Values estimated by a neural network for real and hypothetical materials (not simulated directly):

| compound | space group | method | r2SCAN-calculated ε$_{inf}$ |
|---|---|---|---|
| Pb2MgSe3 | Pnma | ML-r²SCAN | 9.5 |